formula  space group  case  functional  remark  EA [eV]
CaMg4SeTe4(210) slab  I-4, no. 82  from the bulk band edges  ML-r2SCAN+rVV10  -  2.9
C9H4ClErN2O8(001) slab  P-1, no. 2  from the bulk band edges  ML-r2SCAN meta-GGA  4f levels left out  4.4
Ag2AlAsSe4  I-4  (110) surface, from the bulk band edges  ML-HSE06 hybrid DFT  -  4.3
O8SnW2(121) slab  P2/c, no. 13  from the bulk band edges  ML-r2SCAN meta-GGA  -  5.5
Br2Gd2La2O14S3(001) slab  C2/m, no. 12  from the bulk band edges  ML-HSE06 hybrid DFT  -  3.1
CeCl5Rb2(100) slab  Pnma, no. 62  from the bulk band edges  ML-r2SCAN+rVV10  -  2.7
Ac4Al3CrO12(211) slab  Im-3m, no. 229  from the bulk band edges  ML-r2SCAN meta-GGA  -  2.0
CuF6Ga(0001) slab  R-3, no. 148  from the bulk band edges  ML-r2SCAN+U  -  8.1
As2BaO8V(110) slab  P21/c, no. 14  from the bulk band edges  ML-HSE06 hybrid DFT  -  3.7
B2O6W(11-20) slab  P-31m, no. 162  from the bulk band edges  ML-HSE06 hybrid DFT  -  5.9
Bi2O3(10-11) slab  R3, no. 146  from the bulk band edges  ML-r2SCAN meta-GGA  -  2.5
CdMn2O7Si2(101) slab  P-421m, no. 113  from the bulk band edges  ML-HSE06 hybrid DFT  -  2.8
Nb2Ni3S8(021) slab  Pbam, no. 55  from the bulk band edges  ML-r2SCAN meta-GGA  -  5.2
ZrO2  C2/m  (20-1) surface, from the bulk band edges  ML-HSE06 hybrid DFT  -  2.5
Gd3O12Rh5(010) slab  P1, no. 1  from the bulk band edges  ML-HSE06 hybrid DFT  -  3.4
CdNiHf4O10  Pc  (010) surface, from the bulk band edges  ML-HSE06 hybrid DFT  -  2.7
Al3F12K2Tl(0001) slab  R-3m, no. 166  from the bulk band edges  ML-r2SCAN meta-GGA  -  0.2
GaSe3Si(0001) slab  P-31m, no. 162  from the bulk band edges  ML-HSE06 hybrid DFT  -  4.7
Ca10O24P6S(01-11) slab  P-3, no. 147  from the bulk band edges  ML-HSE06 hybrid DFT  -  0.3
ordered Sc0.5In0.5N(110) slab  Pmc21, no. 26  from the bulk band edges  ML-HSE06 hybrid DFT  -  2.7
HfO6Si2(110) slab  P42/mnm, no. 136  from the bulk band edges  ML-HSE06 hybrid DFT  -  2.9
ScBiB6O12  P4122  (001) surface, from the bulk band edges  ML-r2SCAN meta-GGA  -  1.7
BeCuP4Si2(001) slab  I-4, no. 82  from the bulk band edges  ML-r2SCAN meta-GGA  -  4.8
Mg2Mo3O8  C2/c  (001) surface, from the bulk band edges  ML-HSE06 hybrid DFT  -  3.6